Surrogate-model predictions

When a vacancy–N defect pair (V_Zr–N_O) in monoclinic ZrO2 is calculated with ML-HSE06 (remark: shallow levels aren't counted), the (+4/+3) level's depth below the conduction band minimum is 4.79 eV.

We ran ML-predicted HSE06 on a Li–Ru defect pair (Li_i–Ru_C) in 4H-SiC (remark: shallow levels aren't counted) and found that its (+1/0) level's depth below the conduction band minimum is 0.98 eV.

When a S–Na defect pair (S_O–Na_Si) in hafnon (HfSiO4) is calculated with estimated HSE06 (remark: shallow levels aren't counted), the (+1/-1) level's depth below the conduction band minimum is 4.54 eV.

We ran estimated HSE06 on the complex formed by an interstitial vanadium atom and Ge substituting for Si in alpha-quartz SiO2 (remark: shallow levels aren't counted) and found that its (+2/+1) level's depth below the conduction band minimum is 4.94 eV.

We ran ML-estimated HSE06 on a vacancy–La defect pair (V_Hf–La_Hf) in HfO2 (Pca21, no. 29) (remark: shallow levels aren't counted) and found that its (-3/-5) level's depth below the conduction band minimum is 3.81 eV.

We ran estimated HSE06 on a F–Ti defect pair (F_i–Ti_Ga) in wurtzite GaN (P63mc, no. 186) (remark: shallow levels aren't counted) and found that its (+2/+1) level's depth below the conduction band minimum is 2.97 eV.

When a P–As defect pair (P_Ga–As_O) in ZnGaInO4 (P2/m, no. 10) (an ordered alloy) is calculated with ML-HSE06 (remark: shallow levels aren't counted), the (+7/+5) level's depth below the conduction band minimum is 2.5 eV.

We ran ML-estimated HSE06 on a Sr–C defect pair (Sr_La–C_La) in rhombohedral perovskite AlLaO3 (remark: shallow levels aren't counted) and found that its (-5/-6) level's depth below the conduction band minimum is 0.14 eV.

When a H–S defect pair (H_i–S_N) in sinoite (Si2N2O) is calculated with surrogate HSE06 (remark: shallow levels aren't counted), the (0/-2) level's depth below the conduction band minimum is 0.63 eV.

We ran surrogate HSE06 on Nb on Zn's site next to Ta on Zn's site in zinc-blende ZnSe (F-43m) (remark: shallow levels aren't counted) and found that its (+2/+1) level's depth below the conduction band minimum is 0.91 eV.

When a Ga–Cl defect pair (Ga_Sn–Cl_O) in rutile SnO2 (P42/mnm, no. 136) is calculated with ML-predicted HSE06 (remark: shallow levels aren't counted), the (+1/0) level's depth below the conduction band minimum is 2.22 eV.

We ran surrogate HSE06 on a vacancy–Mg defect pair (V_Zn–Mg_Zn) in zinc blende ZnS (F-43m, no. 216) (remark: shallow levels aren't counted) and found that its (+1/0) level's depth below the conduction band minimum is 3.23 eV.

When Cu on Ti's site next to Lu on Ti's site in anatase TiO2 (I41/amd) is calculated with ML-estimated HSE06 (remark: shallow levels aren't counted), the (-1/-2) level's depth below the conduction band minimum is 2.33 eV.

When Y on Ge's site next to interstitial F in alpha-quartz GeO2 (P3121) is calculated with ML-estimated HSE06 (remark: shallow levels aren't counted), the (-1/-2) level's depth below the conduction band minimum is 2.62 eV.

We ran ML-HSE06 on a vacancy–Sb defect pair (V_Al–Sb_Al) in alpha-Al2O3 (R-3c, no. 167) (remark: shallow levels aren't counted) and found that its (+3/+2) level's depth below the conduction band minimum is 8.05 eV.

When a C–N defect pair (C_i–N_O) in bixbyite In2O3 (Ia-3, no. 206) is calculated with surrogate HSE06 (remark: shallow levels aren't counted), the (+3/+1) level's depth below the conduction band minimum is 0.4 eV.

We ran estimated HSE06 on a Ti–C defect pair (Ti_B–C_B) in hexagonal BN (remark: shallow levels aren't counted) and found that its (-1/-2) level's depth below the conduction band minimum is 0.21 eV.

We ran ML-predicted HSE06 on a N–Ag defect pair (N_O–Ag_La) in hexagonal La2O3 (P-3m1, no. 164) (remark: shallow levels aren't counted) and found that its (-2/-3) level's depth below the conduction band minimum is 2.55 eV.

When the complex formed by an interstitial vanadium atom and Re substituting for Al in 2H-AlN is calculated with ML-predicted HSE06 (remark: shallow levels aren't counted), the (+4/+3) level's depth below the conduction band minimum is 4.51 eV.

When a Li–Cr defect pair (Li_i–Cr_i) in monoclinic Ga2O3 is calculated with ML-HSE06 (remark: shallow levels aren't counted), the (+3/+2) level's depth below the conduction band minimum is 1.73 eV.

We ran ML-predicted HSE06 on a H–Zn defect pair (H_i–Zn_C) in cubic diamond (C) (remark: shallow levels aren't counted) and found that its (+1/0) level's depth below the conduction band minimum is 4.59 eV.